Estimated by a model fitted to DFT

With estimated r2SCAN+rVV10, we obtain for a Ta(100)/Mg<sub>2</sub>Sn(111) junction (remark: this method failed a lab check: work of separation) a work of interfacial separation of 2.1 J m⁻². With estimated r2SCAN+rVV10, we obtain for a TiCoSb(110)/KSmS<sub>2</sub>(10-14) junction a work of interfacial separation of 1.1 J m⁻². With estimated r2SCAN+rVV10, we obtain for a RbDyO<sub>2</sub>(0001)/Mg<sub>3</sub>Nb<sub>6</sub>O<sub>11</sub>(0001) junction a work of interfacial separation of 1.1 J m⁻². Calculations on Fm-3m Al(110) on Pnma NdRhO3(001) with estimated r2SCAN+rVV10 (remark: this method failed a lab check: work of separation) yield a work of interfacial separation of 3.4 J m⁻². With estimated r2SCAN+rVV10, we obtain for a Nd(0001)/Ta<sub>5</sub>Si<sub>3</sub>(110) junction a work of interfacial separation of 3.2 J m⁻². Calculations on an Au(001)/Li<sub>3</sub>PO<sub>4</sub>(010) stack with estimated r2SCAN+rVV10 (remark: this method failed a lab check: a work of adhesion's change between two substrates) yield a work of separation (WoS) of 0.6 J m⁻². Calculations on a ZrSi(010)/Ag<sub>2</sub>ZnSnS<sub>4</sub>(103) junction with estimated r2SCAN+rVV10 (remark: this method failed a lab check: work of separation) yield a work of interfacial separation of 1.5 J m⁻². Calculations on a Ti<sub>3</sub>Al(0001)/BaMoO<sub>3</sub>(100) junction with estimated r2SCAN+rVV10 yield a work of interfacial separation of 3.6 J m⁻². Calculations on a PrMg<sub>2</sub>(100)/TaMoN(001) junction with estimated r2SCAN+rVV10 yield a work of interfacial separation of 2 J m⁻². With estimated r2SCAN+rVV10, we obtain for a CuTe(001)/Li<sub>3</sub>Sb(111) junction (remark: this method failed a lab check: work of separation) a work of interfacial separation of 0.6 J m⁻². With estimated r2SCAN+rVV10, we obtain for a Mo<sub>3</sub>B<sub>2</sub>(110)/CaCd<sub>2</sub>Sb<sub>2</sub>(01-11) junction (remark: this method failed a lab check: work of separation) a work of interfacial separation of 2.5 J m⁻². Calculations on a β-W(100)/Cu<sub>2</sub>CdSnS<sub>4</sub>(001) junction with estimated r2SCAN+rVV10 (remark: this method failed a lab check: work of separation) yield a work of interfacial separation of 2.9 J m⁻². Calculations on a Ru(10-11)/GaO<sub>2</sub>H(100) junction with estimated r2SCAN+rVV10 (remark: this method failed a lab check: work of separation) yield a work of interfacial separation of 1 J m⁻². With estimated r2SCAN+rVV10, we obtain for P63/mmc Be(0001) on Pnnm RuAs2(010) (remark: this method failed a lab check: work of separation) a work of interfacial separation of 2.2 J m⁻². Calculations on Im-3m Li(100) on Fm-3m Ca(111) with estimated r2SCAN+rVV10 yield a work of interfacial separation of 0.9 J m⁻². Calculations on P6/mmm ZrB2(10-11) on Pbcn Mo2C(101) with estimated r2SCAN+rVV10 yield a work of interfacial separation of 4.2 J m⁻². Calculations on a NbSi<sub>2</sub>(10-10)/WS<sub>2</sub>(0001) junction with estimated r2SCAN+rVV10 (remark: this method failed a lab check: work of separation) yield a work of interfacial separation of 0.9 J m⁻². With estimated r2SCAN+rVV10, we obtain for Pbcn Mo2C(101) on P63mc CdBr2(0001) (remark: this method failed a lab check: work of separation) a work of interfacial separation of 0.7 J m⁻². With estimated r2SCAN+rVV10, we obtain for an Al(111)/TaN-terminated Ta<sub>2</sub>N(−12−11) stack (remark: this method has passed no lab check, and failed one on pairs that react) a work of separation (WoS) of 3 J m⁻². Calculations on I4/mmm TiGa3(001) on Fm-3m LaSe(100) with estimated r2SCAN+rVV10 yield a work of interfacial separation of 1.5 J m⁻². With estimated r2SCAN+rVV10, we obtain for a VTc(100)/HgIn(10-14) junction a work of interfacial separation of 3 J m⁻². Calculations on a Ca(001)/B-terminated MoB<sub>2</sub>(0001) stack with estimated r2SCAN+rVV10 (remark: this method has passed no lab check, and failed one on pairs that react) yield a work of separation (WoS) of 3 J m⁻². With estimated r2SCAN+rVV10, we obtain for an Os(0001)/VN(110) stack (remark: this method has passed no lab check, and failed one on pairs that react) a work of separation (WoS) of 3.9 J m⁻². With estimated r2SCAN+rVV10, we obtain for an Ir(001)/Si-terminated V<sub>3</sub>Si(111) stack (remark: this method has passed no lab check, and failed one on pairs that react) a work of separation (WoS) of 5.8 J m⁻². Calculations on a Ti<sub>3</sub>B<sub>4</sub>(001)/Si(110) junction with estimated r2SCAN+rVV10 (remark: this method failed a lab check: work of separation) yield a work of interfacial separation of 3.3 J m⁻². Calculations on Li(110) on In2O3(11−20) (corundum structure) with estimated r2SCAN+rVV10 (remark: this method failed a lab check: a work of adhesion's change between two substrates) yield a work of separation (WoS) of 2.9 J m⁻². With estimated r2SCAN+rVV10, we obtain for a Ba<sub>2</sub>ZrO<sub>4</sub>(001)/SrCaGe(001) junction a work of interfacial separation of 0.7 J m⁻². With estimated r2SCAN+rVV10, we obtain for an Ir<sub>3</sub>Si<sub>4</sub>(100)/Ag(110) junction a work of interfacial separation of 2 J m⁻². With estimated r2SCAN+rVV10, we obtain for a NbGe<sub>2</sub>(10-10)/Nb<sub>3</sub>Au(100) junction a work of interfacial separation of 4.2 J m⁻². Calculations on a Ta<sub>3</sub>Al<sub>2</sub>C(100)/CdUO<sub>4</sub>(010) junction with estimated r2SCAN+rVV10 (remark: this method failed a lab check: work of separation) yield a work of interfacial separation of 2.7 J m⁻². Calculations on a Si(111)/Ag<sub>3</sub>AsS<sub>3</sub>(11-20) junction with estimated r2SCAN+rVV10 yield a work of interfacial separation of 1.8 J m⁻². With estimated r2SCAN+rVV10, we obtain for a NbGe<sub>2</sub>(0001)/YB<sub>2</sub>(10-11) junction a work of interfacial separation of 2.6 J m⁻².